Estimated by a model fitted to DFT

According to ML-HSE06, Na on Hf's site next to interstitial Cu in monoclinic HfO2 has a defect-pair binding energy for Na_Hf(-2) + Cu_i(+2) → Na_Hf–Cu_i(0) of 2.37 eV.